Output of a DFT surrogate for materials that may not exist (not first-principles results)

Compound  Method  Remark  Optical constant n at 633 nm
non-crystalline Si0.92Al0.05Ba0.03O1.343N0.401  ML-r2SCAN with HSE06's shift  a learned potential made the glass; this method failed a lab check  1.609